According to ML-HSE, C21H12 (R3c) has an electronic permittivity of 3.23. According to ML-HSE, VTa2O7F (Cmmm) has an electronic permittivity of 5.12. According to ML-r²SCAN and r²SCAN+rVV10, Cs2TeS2 (P2/m) has an electronic permittivity of 4.74. At the ML-r²SCAN+U and HSE06 level, UCrPt2O8 (Pnma) shows an electronic permittivity of 7.09.